Estimates from a network trained on simulations for materials that may not exist (not simulated directly)

According to ML-r2SCAN+rVV10 and r2SCAN, monoclinic In₂MgO₇V₃ (P2₁/c, monoclinic) has a total IR intensity of 10197 km/mol.
According to ML-r²SCAN, Li2HfSn2O8 (P42/mnm) has a total IR intensity of 9572 km/mol.